# Learned estimates of DFT results for possibly hypothetical materials (not first-principles results)

When Ge2As2S7 (Pba2, #32) is calculated with ML-HSE, the high-frequency relative permittivity is 4.71.